Estimates, from a fitted model

For each compound: ML-estimated transverse sound velocity [km/s]; ML-estimated Debye θ [kelvins]; ML-estimated volume per atom [Å³ per atom]
K2Ni1.3Co0.7TeO6 | 2.7 348 13.96
B2S6Zn3 | 2.8 309 19.09
CaMn2As1.9P0.1 | 2.8 301 21.8
GaHf2S | 2.5 293 18.22
Ca5Sb4O15 (space group P-3c1) | 4.0 545 12.33
F8K4Zr | 2.4 308 17.59
Sr2MgIrO6 | 3.2 427 12.43
Zr0.98Ag0.02O2 (space group P42/nmc, tetragonal) | 3.5 510 11.25